These calculated values have been blurred a little, so none is exact.

Approximate r2SCAN meta-GGA | vacancy-assisted diffusion of substitutional Ti on Ru sites in Ru | vacancy–solute binding energy (positive values indicate attraction) | 0.1 eV
Next is Sb migration by the interstitial mechanism in TiO2 (P42/mnm, rutile, charge +5) (remark: r2SCAN's barrier changed by -0.58 eV from the smaller supercell to the larger, so it may not be converged in the cell's size), where approximate r2SCAN meta-GGA puts the migration energy in the (0 0 1) plane at 1.66 eV.
In the approximate r2SCAN meta-GGA description of a H interstitial defect in β-N4Si3 (No. 176), the (+/−) transition level above the valence band is about 3.21 eV.
The approximate HSE06 hybrid DFT energy barrier for three-dimensional migration for vacancy-assisted diffusion of substitutional S on P sites in InP (charge state 0) is about 2.1 eV.
Modelling As for Si in plane 5 (site 8, with 4 Si as neighbours) at a contact of amorphous Ti0.50Si0.50 on Si, wide sample 1 with approximate r²SCAN (Ansatz, on VASP's structure), one finds that the ΔSBH for electrons is about -0.31 eV.
Approximate HSE06 hybrid DFT puts the metastable (4+/3+) transition level below the conduction band for a complex of a substitutional Cl impurity at the O site and a H interstitial defect in monoclinic O2Zr (No. 14) at about 4.67 eV.
We report the approximate r²SCAN+rVV10 with HSE06 band edges hole injection barrier for palmierite-type Ba3V2O8(0001) with a monoclinic MoO2(010) overlayer (remark: this method failed a lab check: a barrier's change between two metals on one substrate) as about 1.61 eV.
Here the E_seg relative to the bulk for In_Ge at the a-Ti0.50(Si,Ge)0.50/Si0.5Ge0.5 contact (plane 3, site 5, 2 Ge + 2 Si neighbours, wide sample 7) is given by approximate r²SCAN (VASP, relaxed) as -0.11 eV.
The value we adopt for the approximate HSE06 hybrid DFT migration energy in the (0 0 1) plane of Hf(i) diffusion in ordered zinc-blende As2GaIn (charge state +2) is about 0.87 eV.
The ΔE_seg per defect that approximate r2SCAN meta-GGA assigns to a Σ27(115) grain boundary in Rh with Cl in hole 1 and O in hole 3 and Si for its tight atom is -1.86 eV.
In this work, the highest transition-state energy among solute hops for vacancy-assisted diffusion of substitutional Pd on Ni sites in Ni at the approximate r2SCAN meta-GGA level is about 1.14 eV.
We report the approximate HSE06 hybrid DFT highest transition-state energy among solute hops for Ca migration by the vacancy mechanism in CdTe (F-43m, zinc-blende, on Cd's site, paired with a vacancy of Cd, charge -2) as about 0.15 eV.
Question: For F_i at the In0.5Al0.5P/In0.5Ga0.5P(001) heterointerface (impurity sheet density 1.55×10¹⁴ cm⁻²), what is the solute energy within In0.5Al0.5P referenced to that within In0.5Ga0.5P in approximate r2SCAN meta-GGA? Answer: about -0.57 eV.
For the (+/0) donor level above the valence band for a complex of a substitutional C impurity at the O site and a substitutional Mg impurity at the Al site in alpha-Al2O3, the approximate HSE06 hybrid DFT value is 3.0 eV.
When vacancy-assisted diffusion of substitutional As on N sites in orthorhombic N2OSi2 (charge state +1) (remark: The program warned of excitonic_instability at the lowest form or on the highest hop, so an electronic state may not be the lowest; At the highest saddle the closed shell isn't the lowest electronic state) is treated with approximate r2SCAN meta-GGA, the highest transition-state energy among solute hops is 4.1 eV.
